# ML estimates

ML-r2SCAN+U run on MoCu3TiMg2O9 in P4mm, No. 99 finished: hole mass = 3 m₀
ML-r2SCAN+rVV10 run on HgBaCs2Sb2 in Pmc2_1, No. 26 finished: hole mass = 0.6 m₀
ML-DFT (r2SCAN) run on WNbCsO6 in Imma, No. 74 finished: hole mass = 2.6 m₀
an ML model of a calculation of effective masses (r2SCAN on HSE06's structure, without spin-orbit coupling) run on C13H21NO3 in P21 finished: direction-averaged hole mass = 13 m₀
ML-r2SCAN+rVV10 run on C15H13PtNO5 in P-1, No. 2 finished: hole mass = 7 m₀
ML-r2SCAN+U+rVV10 run on C5H12MnN2Sn9 in P-1, No. 2 finished: hole mass = 2.8 m₀
ML-DFT (r2SCAN) run on argyrodite Ag8GeS6 finished: hole mass = 2.2 m₀
ML-DFT (r2SCAN) run on Ba7CuPt2O12 in C2 finished: hole mass = 9 m₀
ML-r2SCAN+rVV10 run on Zr3Si12H13Pb3I3O13 in P2_1, No. 4 finished: hole mass = 1.7 m₀
ML-DFT (r2SCAN) run on BaAu2(SO4)4 in Fddd finished: hole mass = 8 m₀
ML-DFT (r2SCAN) run on LuAl(BO3)2 in R-3 finished: hole mass = 2.5 m₀
ML-r2SCAN+rVV10 run on P6H8O4Br2 in C2/m, No. 12 finished: hole mass = 1.3 m₀
ML-r2SCAN+U run on VSe2O6 in P2_1/c, No. 14 finished: hole mass = 4 m₀
ML-DFT (r2SCAN) run on Ca2LuAg5S6 in P4/mmm finished: hole mass = 0.7 m₀
ML-DFT (r2SCAN) run on NiTi7O16 in P2/c finished: hole mass = 3 m₀
ML-DFT (r2SCAN) run on Hf2NaK3Te6 in C2/m, No. 12 finished: hole mass = 0.5 m₀
ML-r2SCAN+rVV10 run on InTl2CaCl8 in P2/m, No. 10 finished: hole mass = 3.2 m₀
ML-DFT (r2SCAN) run on Ca2UO5 (dicalcium uranate) in P2_1/c, No. 14 finished: hole mass = 5 m₀
ML-r2SCAN+rVV10 run on Sb2S3 (antimony trisulfide) in Pmn2_1, No. 31 finished: hole mass = 0.9 m₀
ML-HSE06 with spin-orbit coupling where it matters, averaged at 300 K, over all directions run on KCa2SbO in P4/mmm finished: HSE06 mean hole effective mass mh* = 0.24 m₀
ML-DFT (r2SCAN) run on PbSeS in Pmn21 finished: hole mass = 0.4 m₀
ML-r2SCAN+rVV10 run on PaCa2Cs3Se6 in C2/m, No. 12 finished: hole mass = 2.4 m₀
ML-DFT (r2SCAN) run on WCr2Tm2O12 in P-1, No. 2 finished: hole mass = 12 m₀
ML-DFT (r2SCAN) run on GaAlLi2Sr2S6 in P1, No. 1 finished: hole mass = 1.6 m₀